Estimates for ideal, clean interfaces

| compound | functional | remark | result |
|---|---|---|---|
| 1T-PtTe2(0001)/hexagonal CdS(10-10) stack | ML-predicted r²SCAN+rVV10 | this method failed a lab check: work of separation | work of separation per unit area 0.45 J m-2 |
| antifluorite K2S(110)/ferroelectric orthorhombic ZrO2(100) stack | ML-predicted r²SCAN+rVV10 | - | work of separation per unit area 0.83 J m-2 |
| fcc Co(100)/monoclinic Sr2Ru3O10(10-1) stack | ML-predicted r²SCAN+rVV10 | - | work of separation per unit area 3.15 J m-2 |
| RuSi(110) (caesium chloride type)–Ga(010) interface | ML-predicted r²SCAN+rVV10 | this method has passed no lab check, and failed one on pairs that react | interface separation energy 2.4 J m-2 |